Surrogate-model predictions

Compound	Method	Interfacial work of separation [J/m²]
Fm-3m Ag(110) on Pmn21 TaIrTe4(001)	estimated r²SCAN+rVV10	0.9
In(101) [I4/mmm] on CrB(021) [Cmcm]	estimated r²SCAN+rVV10	3.1
Pm-3m TiIr3(100) on P-3m1 PtSe2(0001)	estimated r²SCAN+rVV10	2.2
Fd-3m Bi2Ir2O7(111) on Im-3m Ta(111)	estimated r²SCAN+rVV10	4.3